Properties predicted by machine learning (not first-principles results):

[ML-r²SCAN+rVV10] SrNi(SO4)2 (R-3) (remark: without LO-TO splitting): highest zone-center phonon = 1203 cm⁻¹
[ML-r2SCAN meta-GGA] Na2Tm2Zr2P4Se11 (P2/c) (remark: without LO-TO splitting): highest zone-center phonon = 485 cm⁻¹
[ML-r2SCAN meta-GGA] RbGaP4O12 (C2/m) (remark: without LO-TO splitting): highest zone-center phonon = 1343 cm⁻¹
[ML-r2SCAN meta-GGA] Ca2MoO5 (Cm) (remark: without LO-TO splitting): highest zone-center phonon = 890 cm⁻¹